Sc5Lu2B2O9 (#87) by ML-DFT-r2SCAN => bulk modulus K 164 GPa
C14H12Br2Se2 (#2) by ML-r²SCAN+rVV10 => formation energy 0.0 eV atom⁻¹
non-crystalline In–Zn–Hf–O (24.6 at.% In, 12.9 at.% Zn, 4.2 at.% Hf and 58.2 at.% O) by ML-r²SCAN+rVV10 (remark: a learned potential made the glass) => mass density ρ_m 6.9 g/cm³
ordered YSi2.25Ge0.75C3N (#35) by ML-HSE06 with spin-orbit coupling where it matters, averaged at 300 K, over all directions => HSE06 mean hole effective mass m_h* 0.8 m_0
Ni2In4Cr4Mn2Se12O5 (#2) by ML-r²SCAN+U (remark: without LO-TO splitting) => top zone-centre optical mode 562 cm⁻¹
(10-16)-oriented Cs2CO3 surface (#194) by ML-r²SCAN+rVV10 => E_vac − E_VBM 3.3 eV
V3Sn3Mo2Se8 (P31m) by ML-r²SCAN+rVV10 => predicted electronic band gap 0.0 eV
Ni2Cu5Ti3 (#225) by ML-MS2 => predicted electronic band gap 0.0 eV
AuPdK5O2 (#123) by ML-r²SCANh (remark: without LO-TO splitting) => top zone-centre optical mode 511 cm⁻¹
non-crystalline Si–B–P–O (22.4 at.% Si, 6 at.% B, 5 at.% P and 66.5 at.% O) by ML-r²SCAN with HSE06's shift (remark: a learned potential made the glass; this method failed a lab check) => predicted Tauc band gap 8.0 eV
cubic PbS(100)/rhombohedral Bi4Te3(10-14) heterointerface by ML-r²SCAN+rVV10 with HSE06 band edges => barrier height for holes going from PbS to Bi4Te3 -0.4 eV
Ca2MgRhO6 (P21/c) by ML-DFT-r2SCAN => formation energy -2.2 eV atom⁻¹